Neural-network predictions for real and hypothetical materials (not first-principles results):

ML-r²SCAN run on (11-20) trigonal Ca2AlAsO6 surface in P-3m1, no. 164 finished: E_vac − E_VBM = 6.50 eV
ML-r²SCAN run on amorphous Si0.84La0.13Al0.03O1.42N0.33 (remark: a learned potential made the glass) finished: E_form = -2.61 eV/atom
ML-r²SCAN run on tetragonal MgZn2GePo4 in I-4, no. 82 finished: ΔE_f = -0.19 eV/atom
ML-r2SCAN+rVV10 with HSE06 band edges run on SnO monolayer in contact with CoSi2 (111) (remark: this method failed a lab check) finished: n-type Schottky barrier height = 1.58 eV
ML-HSE06 run on triclinic Ag2WBr2Cl4 in P-1, no. 2 finished: estimated band-gap energy = 1.17 eV
ML-HSE06 on a learned potential's paths run on orthorhombic GdZrO3 in Pnma, no. 62, O hopping between interstitial positions, ion charge: -2, path: the easiest finished: diffusion barrier = 0.77 eV
an ML model of a dielectric-dependent hybrid + spin-orbit coupling run on SrSnO3/SrxCa1−xZrO3 (x = 0.5) heterojunction, pseudomorphic on NaNbO3(001) (remark: this method failed a lab check) finished: electron barrier from the first layer into the second layer = 1.57 eV
ML-r²SCAN run on Zn in Fm-3m, dilute Cu solute finished: solution enthalpy referenced to the pure solute element = 0.06 eV
ML-r2SCAN+rVV10 run on monoclinic K2UPuS4 in P2/m, no. 10 finished: ħω_p = 0.56 eV
ML-r2SCAN with HSE06's shift run on amorphous (Y2O3)0.83(Ta2O5)0.057(HfO2)0.113 (remark: a learned potential made the glass; this method failed a lab check) finished: estimated band gap energy by the Tauc method = 5.17 eV
ML-r²SCAN run on tetragonal Ti8Hg15Se3S12O in I-4m2, no. 119 finished: estimated band-gap energy = 0.00 eV
ML-GGA-PBEsol run on orthorhombic Ti3Fe2Si3 in Cmcm, no. 63 finished: estimated band-gap energy = 0.00 eV
ML-HSE06 + spin-orbit coupling run on Si1−xGex (x = 0.5)/Si1−xGex (x = 0.28125) heterojunction, pseudomorphic on Si0.25Ge0.75(001) (remark: this method failed a lab check) finished: hole barrier from the first layer into the second layer = 0.11 eV
ML-r2SCAN+rVV10 run on hexagonal Ba3Ge2Se5 in P6_3, no. 173, at 300 kelvin finished: isotopically pure lattice thermal conductivity = 0.71 W m-1 K-1
ML-r²SCAN run on orthorhombic Ba3Zn4In8Ni3 in Cmcm, no. 63 finished: ħω_p = 2.88 eV
ML-r2SCAN with hybrid band edges run on a-Sc0.7Y0.3O0.91N0.39/WS2 monolayer heterojunction (remark: a learned potential made the glass; this method failed a lab check) finished: conduction band offset (CBO, the insulator minus the semiconductor) = 2.38 eV
ML-r2SCAN+rVV10 run on Ta2Si (112) covered by Ag (001) (remark: this method failed a lab check) finished: W_sep = 2.60 J m⁻²
ML-HSE06 run on CoSbP in P21/c, interstitial H (remark: further charges may be stable) finished: charge-state transition level (0/+1) referenced to the VBM = 0.44 eV
ML-r2SCAN+rVV10 run on amorphous (TeO2)0.586(SiO2)0.232(Y2O3)0.105(TiO2)0.077 (remark: a learned potential made the glass) finished: E_form = -2.13 eV/atom
ML-r²SCAN run on hexagonal magnesium peroxide in P-6m2, no. 187 finished: incompressibility = 137 GPa
ML-HSE06 + spin-orbit coupling run on GaAs0.3125Sb0.6875/In0.375Ga0.625As0.8125Sb0.1875 on Cd0.125Mg0.875Se(110) (remark: this method failed a lab check) finished: electron barrier from the first layer into the second layer = -0.50 eV
ML-r²SCAN run on MgV2O6 in C2/c, (100) surface finished: surface formation energy = 0.63 J m⁻²
ML-r2SCAN+U run on Rb2ZnCu6Pd5O18 in C2/m finished: CBM effective mass = 2.59 m₀
ML-r2SCAN+rVV10 run on sillenite Bi12GeO20 (110) on a half-Heusler LiAlSi (110) substrate (remark: this method failed a lab check) finished: W_sep = 1.42 J m⁻²